In2LaPd3 [P6/mmm, no. 191]; ML-r2SCAN; reflectance at 450 nm: 44.9 %
Ca2Cr17 [R-3m, no. 166]; ML-r2SCAN; reflectance at 450 nm: 51.9 %
In3Pt [Pm-3n, no. 223]; ML-r2SCAN; reflectance at 450 nm: 67.9 %
Sr3Au4Sn2 [C2/m]; ML-r2SCAN; reflectance at 450 nm: 50.6 %
CaCuSb2Si [I-4m2, no. 119]; ML-r2SCAN; reflectance at 450 nm: 48.5 %
S3ScTi [P-6c2, no. 188]; ML-r2SCAN; reflectance at 450 nm: 31.1 %
AuCa4PdSn2 [P-6m2, no. 187]; ML-r2SCAN; reflectance at 450 nm: 44.1 %
Ca5PdZn4 [P4/mmm, no. 123]; ML-r2SCAN; reflectance at 450 nm: 50.3 %
CuIn3Mg3Ni2 [P-62m, no. 189]; ML-r2SCAN; reflectance at 450 nm: 64.3 %
Ge2Hf6S [C2/m, no. 12]; ML-r2SCAN; reflectance at 450 nm: 47.2 %
Al2Ga2Co5Si [Cm]; ML-r2SCAN; reflectance at 450 nm: 40.1 %
AlMo4Ru5 [P4/mmm, no. 123]; ML-r2SCAN; reflectance at 450 nm: 61.6 %
BiPdTi2 [I4/mmm, no. 139]; ML-r2SCAN; reflectance at 450 nm: 49.0 %
YSnSc4 [C2221]; ML-r2SCAN; reflectance at 450 nm: 45.7 %
AgAu4Mn [P4/mmm, no. 123]; ML-r2SCAN; reflectance at 450 nm: 51.0 %
Fe2Mo3Si4Ti [Amm2, no. 38]; ML-r2SCAN; reflectance at 450 nm: 50.4 %